Q: What does ML-r²SCAN give for Au<sub>3</sub>Ge<sub>6</sub>Lu<sub>4</sub>Pu<sub>8</sub> in P-3m1?
A: The bulk resistivity at room temperature is 177 μΩ·cm.

Q: What does ML-PBEsol with spin–orbit coupling give for Cu<sub>2</sub>La in Fd-3m?
A: The bulk resistivity at room temperature is 40.7 μΩ·cm.